Estimated by a model fitted to DFT

surrogate r²SCAN+rVV10 run on TiAlN2(001) [P4/mmm] [rock salt (100)] on a Fe3O4(100) [Fd-3m] substrate finished: work of separation (WoS) = 3.72 J/m2
surrogate r²SCAN+rVV10 run on Ir3Ge7(110) [Im-3m] on an AuSn(0001) [P6_3/mmc] substrate finished: work of separation (WoS) = 2.08 J/m2
surrogate r²SCAN+rVV10 run on Ti3AlN(110) [Pm-3m] on a LiTl(110) [Pm-3m] substrate finished: work of separation (WoS) = 2.23 J/m2
surrogate r²SCAN+rVV10 run on BaAg5(0001) [P6/mmm] on a LiCoO2(0001) [R-3m] substrate (remark: this method failed a lab check: work of separation) finished: work of separation (WoS) = 1.26 J/m2
surrogate r²SCAN+rVV10 run on BaH2(001) [Pnma] on a NaN3(11-20) [R-3m] substrate finished: work of separation (WoS) = 0.46 J/m2
surrogate r²SCAN+rVV10 run on Ta2B(101) [I4/mcm] on a VB2(10-12) [P6/mmm] substrate finished: work of separation (WoS) = 4.78 J/m2
surrogate r²SCAN+rVV10 run on RuAl(110) on Ti-ended Ti5Si3(10−11) (Mn5Si3 structure) (remark: this method has passed no lab check, and failed one on pairs that react) finished: interfacial cleavage energy = 4.11 J/m2
surrogate r²SCAN+rVV10 run on film of Fe(110) on PdCoO2(01−11) (remark: this method has passed no lab check, and failed one on pairs that react) finished: interfacial cleavage energy = 3.17 J/m2
surrogate r²SCAN+rVV10 run on MgSb2O6(100) [P4_2/mnm] on an Ag2O(100) [Pn-3m] substrate finished: work of separation (WoS) = 1.65 J/m2
surrogate r²SCAN+rVV10 run on Ni3Se2(10-11) [R32] on a W(100) [Im-3m] substrate finished: work of separation (WoS) = 3.37 J/m2
surrogate r²SCAN+rVV10 run on Sn(110) [I4_1/amd] on an YGe3(010) [Cmcm] substrate finished: work of separation (WoS) = 1.84 J/m2
surrogate r²SCAN+rVV10 run on P42/mnm IrO2(110) on P63/mmc Li3As(10-10) (remark: this method failed a lab check: work of separation) finished: work of separation (WoS) = 1.93 J/m2
surrogate r²SCAN+rVV10 run on PdGa(111) [P2_13] on a WSe2(0001) [P6_3/mmc] substrate (remark: this method failed a lab check: work of separation) finished: work of separation (WoS) = 0.87 J/m2
surrogate r²SCAN+rVV10 run on Hf2S(10-12) [P6_3/mmc] on a TbZn(111) [Pm-3m] substrate finished: work of separation (WoS) = 2.94 J/m2
surrogate r²SCAN+rVV10 run on PtSe2(0001) [P-3m1] on a 4H SiC(0001)B substrate (remark: this method failed a lab check: work of separation) finished: work of separation (WoS) = 0.77 J/m2
surrogate r²SCAN+rVV10 run on CuPd(110) on MoSi2(101) (molybdenum disilicide structure) (remark: this method has passed no lab check, and failed one on pairs that react) finished: interfacial cleavage energy = 3.94 J/m2
surrogate r²SCAN+rVV10 run on Pt3Si(110) [C2/m] on a CrBr3(0001) [R-3] substrate (remark: this method failed a lab check: work of separation) finished: work of separation (WoS) = 0.43 J/m2
surrogate r²SCAN+rVV10 run on Al(100) [Fm-3m] on a NiSb2(010) [Pnnm] substrate finished: work of separation (WoS) = 1.26 J/m2
surrogate r²SCAN+rVV10 run on Cr3C2(001) [Pnma] on a PtSn(10-10) [P6_3/mmc] substrate finished: work of separation (WoS) = 2.62 J/m2
surrogate r²SCAN+rVV10 run on Pm-3m YMg(100) on Fm-3m Co2MnSi(110) finished: work of separation (WoS) = 3.08 J/m2
surrogate r²SCAN+rVV10 run on KNbO3(100) [Amm2] on a RbN3(112) [I4/mcm] substrate finished: work of separation (WoS) = 0.49 J/m2
surrogate r²SCAN+rVV10 run on Al2O3(100) [C2/m] on an AgAuF4(100) [I4/mcm] substrate finished: work of separation (WoS) = 0.57 J/m2
surrogate r²SCAN+rVV10 run on Nb3B2(110) [P4/mbm] on a Cu3Al(021) [Pmmn] substrate finished: work of separation (WoS) = 3.79 J/m2
surrogate r²SCAN+rVV10 run on Zn(0001) [P6_3/mmc] on a Ta2N(0001) [P-31m] substrate finished: work of separation (WoS) = 3.47 J/m2